Surrogate-model predictions

Task: estimate the surrogate HSE06 result for F on O's site next to interstitial Fe in Hf0.5Zr0.5O2 in hafnia's polar orthorhombic form, with Hf and Zr in alternate (001) planes (remark: shallow levels aren't counted).
Answer: transition level above valence band (+3/+2) 2.35 eV

Task: estimate the ML-HSE06 result for the K_Ti-V_Ti pair in anatase TiO2.
Answer: defect-pair binding energy for K_Ti(-3) + v_Ti(-4) → K_Ti–v_Ti(-7) -0.46 eV

Task: estimate the ML-estimated HSE06 result for S occupying one O site in the first coordination shell of Be occupying one Hf site in monoclinic HfO2 (remark: shallow levels aren't counted).
Answer: energy of the 0/-2 transition above the valence band top 2.8 eV

Q: What does ML-predicted HSE06 give for the 1NN complex of the Li interstitial with Pd substituting for Si in diamond cubic Si [Fd-3m]?
A: The charge-conserving binding energy for Pd_Si(-1) + Li_i(+1) + e⁻ → Pd_Si–Li_i(-1) is 0.9 eV.

Q: What does ML-estimated HSE06 give for silicon in place of one gallium atom next to strontium at a gallium site in β-Ga2O3?
A: The reaction energy gain for Si_Ga(+1) + Sr_Ga(0) → Si_Ga–Sr_Ga(+1) is 0.36 eV.

Task: estimate the ML-estimated HSE06 result for a complex of B replacing a Ga atom and Te on the P site in zinc-blende GaP.
Answer: binding energy (positive if they attract) (between neutral defects) 0.24 eV

Q: What does ML-HSE06 give for the Ti_Si-Be_i pair in 4H-SiC?
A: The neutral binding energy is 0.79 eV.

Q: What does ML-predicted HSE06 give for the Al_Sn-Ti_Sn complex in rutile SnO2?
A: The binding energy of the +1 complex is 0.47 eV.

Q: What does surrogate HSE06 give for the nearest-neighbour configuration of Na occupying one Al site and S at a site normally held by N in 2H-AlN?
A: The complex binding energy for total charge +1 is 0.79 eV.

Q: What does estimated HSE06 give for a single In atom replacing Si and a single Al atom replacing Si on neighbouring sites in zircon-type HfSiO4?
A: The energy lowering upon pairing, Al_Si(+1) + In_Si(+1) → Al_Si–In_Si(+2) is 0.34 eV.

Q: What does ML-estimated HSE06 give for a S atom occupying a C site next to a Cu_i interstitial in diamond?
A: The neutral complex dissociation energy is 2.43 eV.

Task: estimate the ML-HSE06 result for Y occupying one Zr site directly beside Cd on the Zr sublattice in monoclinic ZrO2.
Answer: complex binding energy, Cd_Zr(-2) + Y_Zr(-1) → Cd_Zr–Y_Zr(-3) -0.26 eV

Task: estimate the ML-predicted HSE06 result for a complex of F on the O sublattice and a single Zn atom replacing Zr at nearest-neighbour separation in zircon-type ZrSiO4.
Answer: fixed-charge binding energy for F_O(+1) + Zn_Zr(-1) → F_O–Zn_Zr(0) 0.94 eV

Q: What does ML-HSE06 give for Zn substituting for Ga paired with Mg substituting for Ga at nearest-neighbour distance in zinc-blende GaSb [F-43m] (remark: shallow levels aren't counted)?
A: The -1/-2 level below the conduction band minimum is 0.58 eV.

Task: estimate the ML-estimated HSE06 result for the Hf_Ce-C_i pair in ceria (CeO2) [Fm-3m].
Answer: binding energy of the pair in charge state +2 0.98 eV

Q: What does ML-predicted HSE06 give for an interstitial Li atom with the F-on-N substitution as its nearest neighbour in wurtzite GaN?
A: The binding energy of the complex formed via F_N(0) + Li_i(+1) → F_N–Li_i(+1) is 0.44 eV.

Q: What does ML-HSE06 give for the Cl_O-Se_O pair in alpha-Al2O3?
A: The binding energy with pair and constituents neutral is 0.49 eV.

Task: estimate the ML-r2SCAN result for Y_C with a neighbouring V_C in rock-salt TaC.
Answer: long-range migration barrier 4.22 eV

Task: estimate the ML-HSE06 result for Ge substituting for W next to the Hf_W substitutional defect in 2H-WS2 (remark: shallow levels aren't counted).
Answer: -1/-2 level relative to the VBM 0.56 eV

Q: What does ML-estimated HSE06 give for Sn on the B sublattice immediately neighbouring Cu occupying one B site in bulk hexagonal BN?
A: The defect-pair binding energy for Cu_B(-1) + Sn_B(+1) → Cu_B–Sn_B(0) is 1.43 eV.

Task: estimate the ML-predicted HSE06 result for C in place of one O atom next to an extra, interstitial Mn atom in bixbyite In2O3.
Answer: binding energy (positive if they attract) (Fermi level at the host's own trapped hole's level) -4.68 eV

Task: estimate the ML-estimated HSE06 result for the Al_Si-Li_i pair in α-quartz SiO2.
Answer: binding energy (Fermi level at the valence band's top) 0.09 eV

Q: What does surrogate HSE06 give for the Sc_Si substitutional defect as a nearest neighbour of Sr on the Si sublattice in β-Si3N4?
A: The binding energy of the pair in charge state +1 is 0.97 eV.

Q: What does ML-predicted HSE06 give for a complex of C substituting for Mo and Te on the S site in bulk 2H-MoS2?
A: The complex binding energy, C_Mo(0) + Te_S(0) → C_Mo–Te_S(0) is 0.79 eV.

Q: What does estimated HSE06 give for Fe atom at an interstitial site, q = +2 in rhombohedral LiTaO3?
A: The kinetic barrier to long-range diffusion is 1.65 eV.

Task: estimate the estimated HSE06 result for the nearest-neighbour pair of the Be interstitial and W at a site normally held by B in zinc-blende BAs.
Answer: binding energy (positive if they attract) (W_B(+2) + Be_i(0) → W_B–Be_i(+2)) 0.34 eV

Q: What does ML-estimated HSE06 give for the nearest-neighbour configuration of interstitial Fe and the Li interstitial in zinc-blende ZnS?
A: The binding energy (positive if they attract) (Fermi level at mid-gap) is -0.26 eV.